# Approximate values from a learned model for materials that may not exist (not first-principles results)

an ML model of a dielectric-dependent hybrid with spin–orbit coupling gives the SrZrO₃/SrHf₀.₂₅Sn₀.₇₅O₃ interface (substrate: Ba₀.₅Pb₀.₅Hf₀.₂₅Sn₀.₇₅O₃(001)) (remark: this method failed a lab check) an electron barrier from the first layer into the second of -0.91 eV.
ML-r²SCANh predicts that Tl2BaS4 [I4/m] (remark: without LO-TO splitting) has a highest zone-center phonon of 351 cm-1.